# Predictions of a model fitted to DFT for known or invented materials (not simulated directly)

barium strontium cadmium selenide (BaSrCdSe3) [Amm2] by ML-r2SCAN+rVV10 -> mh* 1.01 m₀
potassium silver tantalum selenide (K3Ag3Ta2Se8) [C2/c] by ML-r2SCAN+rVV10 -> mh* 1.64 m₀
cadmium mercury sulfide (CdHg3S4) [Pm] by ML-r2SCAN+rVV10, averaged at 300 K -> ⟨mh*⟩ 0.81 m₀
rubidium neptunium zirconium oxide (Rb2NpZrO6) [Fm-3m] by ML-r²SCAN -> mh* 11.0 m₀
Na4(H2P2O7)2·H2O [C2/c] by ML-r²SCAN -> mh* 21.1 m₀
In2SiF6 [P6_3mc] by ML-r²SCAN -> mh* 3.4 m₀
Rb2AgS3C3As3 [P2_1/c] by ML-r²SCAN -> mh* 2.36 m₀
calcium mercury aluminum bromide (CaHgAl2Br8) [R-3] by ML-r2SCAN+rVV10 -> mh* 7.6 m₀
cesium yttrium manganese chloride (CsYMnCl6) [P312] by ML-r2SCAN+U+rVV10 -> mh* 15.8 m₀
Ba3ZrTi2O9 [Pmm2] by ML-r²SCAN -> mh* 2.10 m₀
yttrium molybdenum oxide (Y6MoO12) [R-3] by ML-r²SCAN -> mh* 4.2 m₀
nickel gold zirconium oxide (NiAu2ZrO4) [P-1] by ML-r2SCAN+U -> mh* 0.87 m₀
barium gold phosphide (Ba2AuP) [R3m] by ML-r2SCAN+rVV10 -> mh* 5.7 m₀
C15H12N4O [P-1] by ML-r2SCAN+rVV10 -> mh* 7.8 m₀
Tl2SrB9Te9 [P-1] by ML-r²SCAN -> mh* 1.30 m₀
GaMo4S8 [F-43m] by ML-r²SCAN -> mh* 5.4 m₀